Machine-learning estimates for real and hypothetical materials (not calculations).

amorphous W35B33Co11Y21 was studied in ML-r2SCAN meta-GGA (remark: a learned potential made the glass; the modulus is about 15% above a fully relaxed glass's), where its Young's modulus of elasticity equals 144 GPa.
Within ML-r2SCAN with HSE06 band edges, a vacancy on the strontium sublattice (V_Sr) in Bi2SrBa2 in Cmc2_1, #36 (in the growth that favours it most) (remark: further charges may be stable) is found to have a formation energy for E_F in the middle of the band gap of 1.93 eV.
Within an ML model of a dielectric-dependent hybrid+SOC, the KxAg1−xNbO3 (x = 0.5)/BaxPb1−xSnO3 (x = 0.5) heterojunction grown on Ba0.5Sr0.5Hf0.75Ti0.25O3(001) (remark: this method failed a lab check) is found to have a ΔE_v (K0.5Ag0.5NbO3 relative to Ba0.5Pb0.5SnO3) of 0.38 eV.
Dy(0001)/BaTe(100) was studied in ML-r2SCAN+rVV10 (remark: this method failed a lab check), where its W_sep equals 0.92 J m-2.
Ir(111)/RbH(110) was studied in ML-r2SCAN+rVV10 (remark: this method failed a lab check), where its W_sep equals 1.53 J m-2.
Within ML-r2SCAN meta-GGA, a dilute Ga impurity in Ag in Fm-3m, #225 is found to have an enthalpy of solution from the pure element of -0.03 eV.
Ga2CdTe4 in P-42_1m, #113 was studied in ML-GW (G0W0@r2SCAN), where its predicted energy gap equals 1.80 eV.
BaCaZn2Ga2 in P3m1 was studied in ML-r2SCAN meta-GGA, where its bulk modulus B_0 equals 44.6 GPa.